Predictions of a model fitted to DFT for real and hypothetical materials (not first-principles results).

Calculations on Ni3WO6 [R3, rhombohedral] with ML-r²SCAN+U yield a largest sphere-integrated spin magnetisation of 1.69 μ_B.